Learned estimates of DFT results for materials that may not exist (not simulated directly):

Calculations on Ge4Se28S68 glass (at.%) with ML-r2SCAN with HSE06's shift (remark: a learned potential made the glass; this method failed a lab check) yield a predicted Tauc gap of 2.09 eV.
Calculations on Ca12Bi7Ge12SbO48 (R-3) with ML-r2SCAN, without spin-orbit coupling, averaged at 300 K, over all directions yield a mean hole mass of 6.5 mₑ.
Calculations on Li9Ag3As4 (I-42m) with ML-hybrid DFT (HSE06) yield an electronic permittivity of 10.1.
With ML-r2SCAN+U, we obtain for CaMgCo2F8 (Cmmm) a shear modulus of 34.0 GPa.